# A fitted model's guesses for possibly hypothetical materials

Compound & Symmetry & Case & Theory & Upper cut-off frequency enclosing 50% of the integrated spectral thermal conductivity κ(ω) [cm-1] \\
\hline
Al$_{4}$Sb$_{2}$SeSn & I$\bar{4}$2m & at 300 K & ML-r2SCAN+rVV10 & 46.6 \\
GdO$_{6}$RuSc$_{2}$ & P2$_{1}$/c & at 300 K & ML-DFT (r2SCAN) & 61.9 \\
EuRbS$_{4}$Si & P2$_{1}$2$_{1}$2$_{1}$ & at 300 K & ML-r2SCAN+rVV10 & 30.4 \\
Ba3SrDy6Lu2Se16 & Pnma & at 300 K & ML-r2SCAN+rVV10 & 34.4 \\
AlCrS$_{3}$ & Pnma & at 300 K & ML-DFT (r2SCAN) & 67.5 \\
CN$_{2}$O$_{2}$Pr$_{2}$ & P$\bar{3}$m1 & at 300 K & ML-DFT (r2SCAN) & 71.1 \\
HgIn$_{2}$Se$_{2}$ & P$\bar{6}$m2 & at 300 K & ML-DFT (r2SCAN) & 30.1 \\
MgP$_{2}$Se$_{6}$ & R3 & at 300 K & ML-r2SCAN+rVV10 & 33.5 \\
Mg$_{3}$Ni$_{3}$O$_{8}$Ru & R$\bar{3}$m & at 300 K & ML-r2SCAN+U & 83.7 \\
YAsSe & R-3m & at 300 K & ML-r2SCAN+rVV10 & 59.9 \\
Cs3Cu2O5 & P-1 & at 300 K & ML-DFT (r2SCAN) & 30.9 \\
Al$_{7}$GaTe$_{8}$ & P6$_{3}$/mmc & at 300 K & ML-DFT (r2SCAN) & 42.2 \\
CoCs$_{2}$Te$_{2}$ & Ibam & at 300 K & ML-r2SCAN+rVV10 & 23.6 \\
NiO$_{4}$W & P2/c & at 300 K & ML-DFT (r2SCAN) & 69.9 \\
CdS$_{2}$Zn & I$\bar{4}$2d & at 300 K & ML-DFT (r2SCAN) & 35.1 \\
CdS$_{2}$Se$_{2}$W & P$\bar{3}$m1 & at 300 K & ML-r2SCAN+rVV10 & 39.2 \\
CaCeCo$_{4}$O$_{13}$Y$_{3}$ & Fmm2 & at 300 K & ML-r2SCAN+U & 70.9 \\
BeHgS$_{2}$ & P3m1 & at 300 K & ML-DFT (r2SCAN) & 83.2 \\
Ag$_{2}$O$_{10}$SiTa$_{2}$Zn$_{2}$ & Cmcm & at 300 K & ML-DFT (r2SCAN) & 60.4 \\
Cd$_{2}$MoO$_{6}$Zn & I4/m & at 300 K & ML-DFT (r2SCAN) & 56.6 \\
CdCl$_{6}$Cs$_{2}$Cu & P4/nmm & at 300 K & ML-r2SCAN+U+rVV10 & 31.6 \\
CsGdW2O8 & Cmc21 & at 300 K & ML-DFT (r2SCAN) & 48.9 \\
MgSnS2 & P3m1 & at 300 K & ML-DFT (r2SCAN) & 48.1 \\
Lu4TiO8 & C2/m & at 300 K & ML-DFT (r2SCAN) & 54.0 \\
AsCrGeO$_{6}$ & P2$_{1}$ & at 300 K & ML-r2SCAN+U & 102 \\
La$_{2}$MgO$_{5}$Sr & P2$_{1}$/c & at 300 K & ML-DFT (r2SCAN) & 49.1 \\
MnO$_{13}$Te$_{6}$ & R$\bar{3}$ & at 300 K & ML-r2SCAN+U & 33.8 \\
AuBi$_{3}$K$_{2}$Pb$_{4}$Te$_{7}$ & C2/c & at 300 K & ML-r2SCAN+rVV10 & 20.2 \\
BrO$_{12}$SbZn$_{6}$ & R$\bar{3}$ & at 300 K & ML-DFT (r2SCAN) & 49.9 \\
double perovskite EuO$_{6}$RuSr$_{2}$ & - & at 300 K & ML-DFT (r2SCAN) & 55.0 \\
Rb2BaZrCu2Te3S3 & Pmm2 & at 300 K & ML-DFT (r2SCAN) & 31.7 \\
CrMgO$_{4}$Sc & Imma & at 300 K & ML-r2SCAN+U & 87.0 \\